Output of a DFT surrogate for possibly hypothetical materials (not simulated directly).

compound & symmetry & case & functional & remark & result \\
\hline
Ru(10-10) (P63/mmc) contact on CaF2(111) (Fm-3m) & - & - & ML-r²SCAN+rVV10 with HSE06 band edges & this method failed a lab check & n-type Schottky barrier height 3.58 eV \\
Sr2Pt2Ga & Immm & - & ML-r2SCAN meta-GGA & - & free-carrier plasma frequency 4.25 eV \\
RaCoO2 & P3121 & (0001) surface & ML-r2SCAN meta-GGA & - & adsorption energy of H2O calculated with the r²SCAN functional -0.87 eV \\
Mg3CdGa8O16 & P1 & at 300 K & ML-r2SCAN meta-GGA & - & phonon thermal conductivity of the isotopically pure crystal 10.9 W/(m K) \\
GaPbMoO6 & P42nm & - & ML-PBEsol+U & - & high-frequency dielectric constant ε∞ 7.49 \\
TiSe2/MoTe2 monolayer junction & - & - & ML-r²SCAN+rVV10 & - & ideal work of separation (unrelaxed) 0.30 J/m2 \\
BaSi2S5 & I-42m & - & ML-r2SCAN meta-GGA & without LO-TO splitting & highest optical phonon frequency at Γ 613 cm^-1 \\
MgPa2O6 & C2/c & (001) surface plane & ML-r2SCAN meta-GGA & - & ionization potential 6.73 eV \\
VNi3/BeTe(001) Schottky junction & - & - & ML-r²SCAN with HSE06 band edges & this method failed a lab check & n-type Schottky barrier height 2.17 eV \\
AgNbO2F & R32 & - & ML-r2SCAN meta-GGA & - & estimated Eg 0.00 eV \\
GaAl7Sb8 & F-43m & - & ML-r2SCAN meta-GGA & without LO-TO splitting & highest optical phonon frequency at Γ 336 cm^-1 \\
amorphous Sb36Ga12Te45S7 & - & - & an ML model of a learned potential & - & density 5.67 g/cm³ \\
MgCdSe2 & P-4m2 & - & ML-HSE06 hybrid DFT & - & high-frequency dielectric constant ε∞ 5.04 \\
Mo2GaC(0001) (P63/mmc) contact on CaZrO3(001) (Pnma) & - & - & ML-r²SCAN+rVV10 with HSE06 band edges & this method failed a lab check & n-type Schottky barrier height 1.32 eV \\
La24.1Nb11.3O64.5 glass & - & - & ML-r²SCAN+rVV10 & a learned potential made the glass & E_form -3.50 eV atom⁻¹ \\
Cs2MnSnTe4 & Fddd & (001) surface plane, from the bulk band edges & ML-HSE06 hybrid DFT & - & ionization potential 4.95 eV \\